Machine-learning estimates for materials that may not exist (not calculations)

## Zn2InSbO6 (R3)
ML-DFT (r2SCAN) results
mean electron effective mass: 0.231 electron masses